Machine-learning estimates, not calculations

ML-predicted r2SCAN gives migration of interstitial Te in HfO2 (Pca21) (polar orthorhombic, charge +6) a diffusion barrier of 2.51 eV.
ML-predicted r2SCAN predicts that interstitially diffusing C, q = -2 in ZnTe (F-43m) (zinc-blende) has a rate-limiting migration barrier of 0.84 eV.
ML-r2SCAN gives Lu_int carrying total charge +3 in SiC (P63mc) (4H) a kinetic barrier to long-range diffusion of 2.38 eV.